Surrogate-model predictions

F4̄3m YPtSb(110) on P3₂21 SiO₂(101̄1) by estimated r2SCAN+rVV10 → work of separation 2.39 J/m²